Calculated results with some random noise added

wurtzite GaN, C_Ga-V_Ga pair by approximate HSE06 -> reaction energy gain for C_Ga(+1) + v_Ga(+1) → C_Ga–v_Ga(+2) 1.32 eV
wurtzite AlN, S at a N site paired with S in place of one N atom by approximate HSE06 -> binding energy with the Fermi level at mid-gap -0.34 eV
zinc-blende GaAs, Cu on Ga's site next to interstitial Li by approximate HSE06 -> binding energy for E_F pinned at the valence band's top 0.12 eV
bixbyite In2O3 in Ia-3, complex of carbon substituting for oxygen and substitutional gallium on the indium sublattice by approximate HSE06 (remark: C_O–Ga_In(+6) may not be converged; C_O(+6) may not be converged) -> binding energy of the complex formed via C_O(+6) + Ga_In(0) → C_O–Ga_In(+6) 1.33 eV
β-Ga2O3, Fe_Ga-S_O complex by approximate HSE06 (remark: Fe_Ga–S_O(+5) may not be converged; Fe_Ga–S_O(+4) may not be converged; the host may rearrange around Fe_Ga–S_O(+5)) -> position of the +5/+4 level above the VBM 0.86 eV
hafnon, HfSiO4, Al_Si-F_O complex by approximate HSE06 -> binding energy (attraction positive) for Al_Si(-1) + F_O(+1) → Al_Si–F_O(0) 0.86 eV
silicon, Pt_Si-Te_Si complex by approximate HSE06 -> binding energy (positive if they attract) (between neutral defects) 1.48 eV
4H-SiC, F_C substitutional defect in the first coordination shell of a vacancy left by a missing Si atom by approximate HSE06 -> position of the -1/-2 level above the VBM 2.87 eV
LiTaO3, Ar atom at an interstitial site carrying total charge 0, rhombohedral by approximate r2SCAN -> diffusion barrier (in all three dimensions) 3.14 eV
monoclinic ZrO2 in P21/c, complex of one Nb atom in place of a host Zr atom and the Ca-on-Zr substitution at nearest-neighbour separation by approximate HSE06 -> transition level for -2/-3 relative to the VBM 4.62 eV
h-BN in P63/mmc, Al_B-C_B pair by approximate HSE06 -> +1/0 ionization level above the VBM 3.21 eV
α-Al2O3, hydrogen atom at an interstitial site beside yttrium replacing an aluminum atom by approximate HSE06 -> equilibrium binding energy at the conduction band's bottom 0.31 eV
monoclinic HfO2 in P21/c, complex of a Ti_Hf substitution and an O_i interstitial by approximate HSE06 -> ε(-3/-4) measured down from the conduction band edge -0.14 eV
ZnSe in F-43m, interstitial Au atoms in charge state +1, zinc-blende by approximate r2SCAN -> migration enthalpy (in all three dimensions) 0.67 eV
beta-Si3N4 in P63/m, Hf on Si's site next to Si on N's site by approximate HSE06 (remark: Hf_Si–Si_N(+4) may not be converged) -> pair binding energy (Hf_Si(0) + Si_N(+2) + 2 h⁺ → Hf_Si–Si_N(+4)) 3.2 eV
α-quartz SiO2, C on the O site paired with a Hf_Si substitution by approximate HSE06 (remark: C_O–Hf_Si(+2) may not be converged; the host may rearrange around C_O–Hf_Si(+2)) -> complex binding energy, C_O(+2) + Hf_Si(0) → C_O–Hf_Si(+2) 1.18 eV
cassiterite (SnO2), F on O's site next to In on Sn's site by approximate HSE06 -> binding energy at E_F = mid-gap 0.94 eV
wurtzite BeO in P63mc, B replacing a Be atom paired with a H_i interstitial by approximate HSE06 (remark: B_Be–H_i(-4) may not be converged) -> defect-pair binding energy for B_Be(-3) + H_i(-1) → B_Be–H_i(-4) 0.85 eV
SiGe, ordered as zinc blende (the real alloy is random), Sn-on-Ge substitution and a vacancy left by a missing Si atom side by side by approximate HSE06 (remark: Sn_Ge(0) can rearrange into a lower defect) -> binding energy for E_F pinned at mid-gap 0.6 eV
bulk 2H-WSe2, diffusing In interstitials [+1] by approximate r2SCAN (remark: r2SCAN's barrier changed by -0.24 eV from the smaller supercell to the larger, so it may not be converged in the cell's size) -> kinetic barrier to long-range diffusion (within the (0 0 1) plane) 1.18 eV
HfZrO4 in Pc, Y_Hf-V_O complex, an ordered alloy by approximate HSE06 -> energy released by the reaction Y_Hf(-1) + v_O(+2) → Y_Hf–v_O(+1) 0.11 eV
TiO2 in I41/amd, migration of interstitial Ag, anatase, charge +2, unpaired electrons: 1 by approximate HSE06 -> hopping barrier for long-range diffusion (in all three dimensions) 1.27 eV
zinc-blende GaP in F-43m, Zn_Ga substitution paired with a missing P atom by approximate HSE06 -> transition level above valence band (-1/-2) 1.58 eV
sphalerite-type CdTe, nearest-neighbour pair of one In atom in place of a host Cd atom and an interstitial H atom by approximate HSE06 -> fixed-charge binding energy for In_Cd(+1) + H_i(+1) → In_Cd–H_i(+2) -0.01 eV
bixbyite Sc2O3, vacant Sc site and Si on the Sc sublattice side by side by approximate HSE06 (remark: the host may rearrange around Si_Sc–v_Sc(+3); the host may rearrange around v_Sc(+2); a lower state of v_Sc(+2) may be missing) -> binding energy (positive if they attract) (Fermi level at the host's own trapped hole's level) 0.98 eV
ZnS in F-43m, interstitial Hf atom carrying total charge +4, zinc-blende by approximate HSE06 (remark: In r2SCAN a form with the displaced host atom further from the guest, or the host further rearranged, lies up to 0.3 eV below the lowest compact form) -> migration barrier (in all three dimensions) 0.84 eV
WS2 in P63/mmc, interstitial Ti atoms with charge +1, bulk 2H, unpaired electrons: 3 by approximate r2SCAN -> long-range migration barrier (within the (0 0 1) plane) 1.08 eV
diamond, Be at a C site by approximate HSE06 -> transition level below conduction band (+1/0) 5.23 eV
hexagonal La2O3, oxygen vacancy beside zirconium replacing a lanthanum atom by approximate HSE06 -> +3/+2 level relative to the VBM 4.04 eV
rock-salt MgO, sodium in place of one magnesium atom beside a gallium atom occupying a magnesium site by approximate HSE06 -> 0/-2 ionization level above the VBM 6 eV
bixbyite Y2O3, Hf on Y's site next to interstitial O by approximate HSE06 -> ε(-1/-2) above the valence band maximum 5.53 eV
germanium, nearest-neighbour pair of Bi at a site normally held by Ge and substitutional Bi on the Ge site by approximate HSE06 -> energy gain upon Bi_Ge(+1) + Bi_Ge(+1) → Bi_Ge–Bi_Ge(+2) -0.1 eV